Surrogate-model predictions

| compound | method | remark | work of separation [J/m²] |
|---|---|---|---|
| P-3m1 TiTe2(0001) on C2/c BiO2(111) | ML-r2SCAN+rVV10 | this method failed a lab check: work of separation | 0.57 |
| Pnma TiSi(110) on I4/mmm SrO2(001) | ML-r2SCAN+rVV10 | this method failed a lab check: work of separation | 3.63 |
| Fm-3m Pd(110) on Pm-3m TlBr(110) | ML-r2SCAN+rVV10 | this method failed a lab check: work of separation | 1.54 |
| tetragonal HfSiS(001)/cubic BaSnO3(110) interface | ML-r2SCAN+rVV10 | this method failed a lab check: work of separation | 1.06 |
| cubic ZrRh3(110)/orthorhombic PrScO3(100) interface | ML-r2SCAN+rVV10 | this method failed a lab check: work of separation | 2.28 |
| rhombohedral CrCl3(0001)/tetragonal CuGaS2(103) interface | ML-r2SCAN+rVV10 | - | 0.27 |
| F-43m AlP(110) on Fm-3m AgCl(110) | ML-r2SCAN+rVV10 | - | 1.48 |
| hexagonal CdS(10-10)/cubic AlAs(111)B interface | ML-r2SCAN+rVV10 | - | 1.44 |